ML estimates for possibly hypothetical materials (not calculations):

Lu3AsSe3 [I4_132], point defect v_Lu⁰, Lu-rich by ML-r2SCAN+rVV10 → ΔEf 7.0 eV
amorphous Si-La-Al-O (cation ratio Si:La:Al = 67:22:11) by ML-r2SCAN+rVV10 (remark: a learned potential made the glass) → formation energy -3.2 eV atom⁻¹
AlCrGa2Se6 [Cmc21], (010) surface, from the bulk band edges by ML-HSE06 → ionisation energy 6.4 eV
ordered Zn0.28Cd0.12Hg0.6Te0.04S0.96 [P2_1] by ML-r2SCAN+rVV10 → compression modulus 64 GPa
lithium calcium silicate [I-42m], point defect v_Li by ML-HSE06 (remark: further charges may be stable) → (1+/0) defect level above the top of the valence band 0.4 eV
P63/mmc ZrNi3(10-10) on I-42m Cu2CdGeTe4(001) by ML-r2SCAN+rVV10 (remark: this method failed a lab check) → work of separation W_sep 2.3 J/m2
FeNb2O3 [P4/mmm] by ML-r²SCAN → formation enthalpy -1.9 eV atom⁻¹
CuP2Se [Pbca], point defect F_Se, in the growth that favours it most by ML-r2SCAN+rVV10 with HSE06 band edges (remark: further charges may be stable) → E_form (EF at midgap) 1.4 eV